Compound  Symmetry  Theory  Result
cubic As1 Cu1 Sc1 V1  F-43m, cubic  ML-r²SCAN  700–1350 nm absorption cross section per volume of a sphere in water in the small-particle limit 5.0 μm²/μm³
monoclinic Bi2 Er2 K2 O10 Te1  P21/c, monoclinic  ML-r²SCAN  Frohlich constant for electrons 2.9
monoclinic calcium tellurite  C2/c, monoclinic  ML-r²SCAN  κ_min 0.74 W/(m K)
monoclinic Al4 Co1 Fe1 In4  Pc, monoclinic  ML-r²SCAN  solar absorptivity of the opaque material 37 %